Estimates, from a fitted model

Columns: ML-estimated highest Raman-active frequency [cm⁻¹]; ML-estimated mean atomic volume [Å³/atom]; ML-estimated Debye temperature Θ_D [K]; ML-estimated polycrystalline bulk modulus [GPa]
Sr4Bi6S13 267 26 217 43.8
Zn7InO12 700 11.5 421 146
BaMg3C4O12 1543 10.8 497 85
BaAuC2 1840 24 199 46.9
Fe(BrO3)3 890 14.8 266 33.0
Sr2NbAs3 299 28 232 46.0
ZnWS4 [P2/c] 468 22 211 31.6
GeMnSe3 327 24 203 37.6
SrHf(GeO3)3 925 14.3 406 106
NaAuS5 468 23 183 19.3
Hf3NbCr7O28 1028 15.2 323 45.7
CsAuN2 1499 25 133 20.9
CoAu2S4O16 1269 13.8 256 23.3
Gd0.3Dy0.7Cu 166 21 229 69
La3HoCoS7 [P63] 363 23 272 67
MgSi0.85Ge0.15O3 1023 10.1 788 152